Approximate values: calculated results with some random noise added.

For the As-doped a-Co0.50Si0.50/Si contact (sample 2, dopant on Si site 4 in the film, coordination 4 Co + 1 Si), the energy change on segregation from the bulk at the approximate r2SCAN (VASP, unrelaxed) level of theory is -0.27 eV.
If you need the energy change on segregation from the bulk for the selenium atom replacing silicon at film site 1, with 2 titanium and 4 silicon neighbours, in wide sample 2 of an amorphous Ti0.50Si0.50 contact to silicon, approximate HSE06+SOC gives about -1.7 eV.
The approximate HSE06+SOC functional places the energy change on segregation from the bulk for substitutional B on Si site 1 of plane 3, with 4 Si nearest neighbors, in sample 21 of an amorphous Ti0.50Si0.50 contact to Si at about -0.74 eV.
The approximate r2SCAN (VASP, relaxed, spin orbit: False) functional places the energy change on segregation from the bulk for substitutional In on Si site 1 of plane 4, with 4 Si nearest neighbors, in sample 3 of an amorphous Ni0.50Si0.50 contact to Si at about 0.09 eV.
Approximate r2SCAN (VASP, relaxed, k points: 4, spin orbit: False) | substitutional Sb on Si site 1 of plane 4, with 4 Si nearest neighbors, in sample 11 of an amorphous Ti0.50Si0.50 contact to Si | energy change on segregation from the bulk | 0.1 eV
Estimated energy change on segregation from the bulk for C_Ge at the a-Ti0.50(Si,Ge)0.50/Si0.5Ge0.5 contact (plane 2, site 5, 3 Ge + 1 Si neighbours, wide sample 9) (approximate HSE06 (Ansatz, unrelaxed)): 0.22 eV.
If you need the energy change on segregation from the bulk for substitutional Sb on Si site 1 of plane 2, with 4 Si nearest neighbors, in sample 4 of an amorphous Pt0.50Si0.50 contact to Si, approximate HSE06+SOC gives about -1.2 eV.
Note on In_Ge at the a-Ti0.50(Si,Ge)0.50/Si0.5Ge0.5 contact (plane 2, site 3, 2 Ge + 2 Si neighbours, sample 19): energy change on segregation from the bulk with approximate r2SCAN (Ansatz, unrelaxed, spin orbit: False) is about -0.5 eV.
If you need the energy change on segregation from the bulk for the Se-doped a-Ti0.50(Si,Ge)0.50/Si0.5Ge0.5 contact (sample 10, dopant on Ge site 4 in plane 2, next to 2 Ti, 2 Ge and 1 Si), approximate r2SCAN (VASP, relaxed) gives about -2.03 eV.
For substitutional As on Si site 2 of plane 4, with 4 Si nearest neighbors, in sample 11 of an amorphous Ti0.50Si0.50 contact to Si, we find the approximate r2SCAN (VASP, unrelaxed) energy change on segregation from the bulk to be -0.4 eV.
Within approximate r2SCAN (VASP, relaxed), the energy change on segregation from the bulk for the Ga-doped a-Ti0.50Si0.50/Si contact (sample 3, dopant on Si site 1 in the film, coordination 4 Ti + 3 Si) comes to -0.85 eV.
